Values estimated by a neural network for materials that may not exist

1. Pb (111)–1L-MoTe₂ interface: ML-r²SCAN+rVV10 unrelaxed separation energy per unit area 0.43 J m⁻²